Machine-learned estimates follow: all values approximate what the named method would give, and none is a calculation or measurement. Some random noise has been added.

Within estimated r2SCAN, the segregation energy (minimum dopant energy over interface sites minus its energy within the semiconductor) for the Pt3Ga/Si(001) interface with a substitutional S atom (remark: an idealized interface) comes to -2.0 eV.
Within the estimated HSE06 approximation, the complex binding energy (sum of the two neutral formation energies minus that of the neutral pair) for a complex of one Bi atom in place of a host O atom and the W_i defect at nearest-neighbour separation in polar orthorhombic HfO2 takes the value 3.33 eV.
Note that the estimated HSE06 defect-pair binding energy for As substituting for S directly beside an interstitial S atom in zinc-blende ZnS (remark: all defects neutral) is about 1.0 eV.
Using estimated HSE06, we find that the pair binding energy (neutral charge states, negative if unbound) for the nearest-neighbour pair of the Cl adatom and Si occupying one W site in monolayer WSe2 is 0.9 eV.
Estimated HSE06 predicts the interstitial binding energy (relative to the existing neutral cluster and a distant neutral interstitial, positive if bound) for an interstitial Mn atom attached to a vacancy whose nearest neighbours include three Be in silicon to be 1.9 eV.
The table lists the estimated HSE06 pair stabilization energy (energy saved by combining two neutral defects into a neutral complex) for a complex of the B_Al substitutional defect and Fe occupying one Al site at nearest-neighbour separation in α-Al2O3 as 1.10 eV.
We report the estimated r2SCAN+rVV10 relaxed work of separation for an overlayer of Pb(001) on caesium chloride-type RuSi(110) with H at a dose of 9.8e14 cm^-2 at the buried interface (remark: this method has passed no lab check, and failed one on pairs that react) as 0.7 J/m2.
With exchange and correlation described by estimated r2SCAN, the work of separation after relaxation for Cd(0001) on V-ended cubic perovskite-type SrVO3(001) with C at 1.06 monolayer coverage trapped beneath the film (remark: not checked against measurements) is 0.10 J/m².
For one Nb atom in an interstitial position at the interface between RuB2 and Ge(001) (remark: an idealized interface), the energy of segregation (dopant at the optimal interface site minus dopant in the semiconductor) at the estimated r2SCAN level of theory is about -1.39 eV.
For the Si2V cluster in germanium with the Pd_i defect attached, the estimated HSE06 sequential binding energy (energy with which the preformed neutral cluster holds one further neutral interstitial) is 3.6 eV.
In the case of the nearest-neighbour pair of Au on the Si sublattice and a single Si vacancy in SiGe (F-43m) (remark: all defects neutral), the defect-defect binding energy from estimated HSE06 is about 1.58 eV.
Evaluating the bulk-to-interface segregation energy for one Li atom in an interstitial position at the Si(111) face beneath a layer of ScSi (remark: an idealized interface) with estimated r2SCAN gives -0.2 eV.
The predicted relaxed work of separation for a layer of Cu(001) on a substrate of rock salt-type ZrC(110) with 7.0 B atoms per square nanometre sandwiched between them (remark: this method has passed no lab check, and failed one on pairs that react), using estimated r2SCAN+rVV10, is about 2.42 J/m².
